CuSnO3 (space group R-3), Cu migration by the vacancy mechanism, charge: 2, path: the easiest
functional: ML-r2SCAN on a learned potential's paths
migration barrier: 1.94 eV

LaCe5N6 (space group C2/m), N migration by the vacancy mechanism, path: the easiest
functional: ML-r2SCAN on a learned potential's paths
migration barrier: 1.96 eV

PbCeV2O8 (space group I-4m2), Pb vacancy hopping, ion charge: 3, path: the easiest
functional: ML-HSE06 on a learned potential's paths
migration barrier: 1.79 eV

Ac2AuP2O (space group C2/m), Au vacancy hopping, ion charge: 2, path: the easiest
functional: ML-HSE06 on a learned potential's paths
migration barrier: 1.31 eV

Mg4IrO6 (space group R-3c), Mg vacancy hopping, path: the easiest
functional: ML-r2SCAN on a learned potential's paths
migration barrier: 1.07 eV

Ca2NiO3Br (space group P4/nmm), O vacancy hopping, path: the easiest
functional: ML-r2SCAN+U on a learned potential's paths
migration barrier: 0.84 eV

La3ZnO (space group Pm-3m), O vacancy hopping, path: the easiest
functional: ML-r2SCAN+rVV10 on a learned potential's paths
migration barrier: 2.43 eV

CaO (space group Fm-3m), O interstitial migration, path: the easiest
functional: ML-r2SCAN on a learned potential's paths
migration barrier: 0.69 eV

NaBaB5O9 (space group P21/c), B interstitial migration, ion charge: 2, path: the easiest
functional: ML-HSE06 on a learned potential's paths
migration barrier: 1.00 eV

Cs4PtTe (space group P4/mmm), Te vacancy hopping, path: the easiest
functional: ML-r2SCAN on a learned potential's paths
migration barrier: 1.22 eV

YCu5Si3 (space group Pnma), Cu interstitial migration, path: the easiest
functional: ML-r2SCAN on a learned potential's paths
migration barrier: 0.27 eV

Ca3Ni6AlB2 (space group R-3m), Ni vacancy hopping, path: the easiest
functional: ML-r2SCAN on a learned potential's paths
migration barrier: 1.62 eV

MgBaSe2 (space group P-4m2), Se interstitial migration, path: the easiest
functional: ML-r2SCAN+rVV10 on a learned potential's paths
migration barrier: 0.36 eV

AgYSe2 (space group I-42d), Ag interstitial migration, ion charge: 1, path: the easiest
functional: ML-r2SCAN on a learned potential's paths
migration barrier: 0.06 eV

Li2Si2GeC3 (space group Cm), Li vacancy hopping, ion charge: 2, path: the easiest
functional: ML-r2SCAN on a learned potential's paths
migration barrier: 0.84 eV

CaPb2WO6 (space group Pa-3), Pb migration by the vacancy mechanism, charge: 2, path: the easiest
functional: ML-r2SCAN on a learned potential's paths
migration barrier: 1.71 eV